Machine-learning estimates, not calculations

hexagonal Ti₂AlC(0001)/rock-salt PaN(111); ML-r2SCAN+rVV10; work of separation (WoS): 3.5 J/m^2
trigonal BaZnO₂(101̄0)/tetragonal MgF₂(110); ML-r2SCAN+rVV10; work of separation (WoS): 1.4 J/m^2
orthorhombic Fe₃C(010)/trigonal IrGe₄(0001); ML-r2SCAN+rVV10; work of separation (WoS): 3.3 J/m^2
cubic HfW₂(110)/monoclinic Sr₂B₂O₅(001); ML-r2SCAN+rVV10 (remark: this method failed a lab check: work of separation); work of separation (WoS): 1.8 J/m^2